Machine-learning estimates, not calculations

| crystal | method | remark | ideal work of separation [J/m^2] |
|---|---|---|---|
| CaF2(111) covered by Ba3SnO(111) | ML-estimated r2SCAN+rVV10 | this method failed a lab check: work of separation | 0.72 |
| I41/a CaZnF4(112) on P21/c LaVO4(001) | ML-estimated r2SCAN+rVV10 | - | 1.21 |